{"compound": "GaSb(100) grown on Si2N2O(110)", "method": "ML-r2SCAN+rVV10", "remark": "this method failed a lab check", "W_sep [J/m^2]": 1.25}